ML-DD-RSH-CAM predicts that the Va(Ag) defect in CaYAgSe3 (calcium yttrium silver selenide) [P21/m, monoclinic] (remark: further charges may be stable) has a transition level above valence band (0/-1) of 0.03 eV.

ML-r2SCAN with HSE06 band edges gives the H(i) defect in platinum dinitride [Pa-3, cubic] (remark: further charges may be stable) a transition level above valence band (0/-1) of 1.82 eV.

ML-DD-RSH-CAM gives the Nb(La) defect in CsLaTi2O6 (cesium lanthanum titanium oxide) [Pm-3m, cubic] (remark: further charges may be stable) a transition level above valence band (0/-1) of 4.41 eV.

ML-r2SCAN with HSE06 band edges predicts that the Mo(Rh) defect in KRhO2 (potassium rhodium oxide) [R-3m, rhombohedral] (remark: further charges may be stable) has a transition level above valence band (0/-1) of 2.95 eV.

ML-hybrid DFT (HSE06) gives the Va(F) defect in RbC4SO3F9 [Pna21, orthorhombic] (remark: further charges may be stable) a transition level above valence band (0/-1) of 5.14 eV.

ML-r2SCAN with HSE06 band edges gives the N(S) defect in NbCuLi2Se2S2 [Cmm2, orthorhombic] (remark: further charges may be stable) a transition level above valence band (0/-1) of 1.06 eV.

ML-DD-RSH-CAM gives interstitial O in Mg2SiO4 [I4/mmm] (remark: further charges may be stable) a transition level above valence band (0/-1) of 4.60 eV.

ML-hybrid DFT (HSE06) predicts that the Al(Si) defect in CdSiAsP [I212121, orthorhombic] (remark: further charges may be stable) has a transition level above valence band (0/-1) of 0.03 eV.

ML-r2SCAN+rVV10 with HSE06 band edges predicts that the Va(Li) defect in MgLiAgSiTe4 [I-4, tetragonal] (remark: further charges may be stable) has a transition level above valence band (0/-1) of 0.19 eV.

ML-hybrid DFT (HSE06) predicts that the Si(V) defect in Ba2VN3 (barium vanadium nitride) [Cmce, orthorhombic] (remark: further charges may be stable) has a transition level above valence band (0/-1) of 0.55 eV.

ML-hybrid DFT (HSE06) gives the N(O) defect in C2A [Ima2, orthorhombic] (remark: further charges may be stable) a transition level above valence band (0/-1) of 1.87 eV.

ML-DD-RSH-CAM predicts that the H(i) defect in Ce2RuO6 (cerium ruthenium oxide) [P212121, orthorhombic] (remark: further charges may be stable) has a transition level above valence band (0/-1) of 2.36 eV.